Machine-learning estimates, not calculations

- ScPd₃ (111)/Ti₃AlC (100): ML-r2SCAN+rVV10 work of separation 3.29 J/m²